Estimated by a model fitted to DFT

At the ML-predicted r2SCAN+rVV10 level, the YRh2(111) (Fd-3m)/NaRhO2(0001) (R-3m) interface (remark: this method failed a lab check: work of separation) shows a work of interfacial separation of 2.34 J/m2.